germanium (110) contacted by niobium trialuminide by ML-r2SCAN => interfacial energy per unit area (γ_int) 1.24 J/m2